# Values estimated by a neural network for real and hypothetical materials (not simulated directly)

Formula; Symmetry; Functional; Formation energy per atom including spin-orbit coupling [eV/atom]
Ga2GeBr8; C2/m, monoclinic; ML-r²SCAN+rVV10; -0.8